Neural-network predictions for real and hypothetical materials:

monoclinic CrSi7Te7Se4S5 (P21) by ML-r2SCAN+rVV10 => hole effective mass mp* 2.80 m_0
Mg2MnN3 (P-1) by ML-r²SCAN => hole effective mass mp* 2.03 m_0
Na3LiNp2Se6 (P-62m) by ML-r2SCAN+rVV10 => hole effective mass mp* 5.5 m_0
Cs2TiTeSe2 (Cmcm) by ML-r2SCAN+rVV10 => hole effective mass mp* 0.69 m_0
monoclinic K2ThSeS2 (C2/m) by ML-r²SCAN => hole effective mass mp* 2.65 m_0
monoclinic AlGaSe3 (Cc) by ML-r2SCAN+rVV10 => hole effective mass mp* 1.11 m_0
BaBC2OF3 (Pm) by ML-r2SCAN+rVV10 => hole effective mass mp* 1.74 m_0
monoclinic C4H4O4N2 (P21/c) by ML-r2SCAN+rVV10 => hole effective mass mp* 4.9 m_0